Formula & Symmetry & Method & High-frequency dielectric constant \\
\hline
InCdSbTe & R3m, rhombohedral & ML-HSE06 hybrid DFT & 10.0 \\
Ca$_{3}$Rb$_{4}$F$_{10}$ & I4/mmm, tetragonal & ML-HSE06 hybrid DFT & 1.99 \\
SnCu$_{2}$BaS$_{4}$ & P-1, triclinic & ML-HSE06 hybrid DFT & 6.17 \\
Co2(OH)3Br & C2/m & ML-HSE06 hybrid DFT & 3.20 \\
LuTlCs$_{2}$F$_{6}$ & Fm-3m, cubic & ML-HSE06 hybrid DFT & 2.37 \\
Ba$_{2}$AsVO$_{6}$ & Cmc2$_{1}$, orthorhombic & ML-HSE06 hybrid DFT & 3.25 \\
PtSrSiO$_{5}$ & C2/c, monoclinic & ML-HSE06 hybrid DFT & 4.72 \\
Sr4P2O & I4/mmm & ML-HSE06 hybrid DFT & 6.12 \\